Surrogate-model predictions

ML-predicted DFT (r2SCAN) run on SiC in F-43m, S migration by the vacancy mechanism, 3C, on C's site, paired with a vacancy of C, charge 0 finished: migration barrier = 3.86 eV